Calculated results with some random noise added

compound; case; functional; binding energy of the -1 complex [eV]
monoclinic HfO2; Lu_Hf substitutional defect next to the O monovacancy; approximate HSE06; -0.25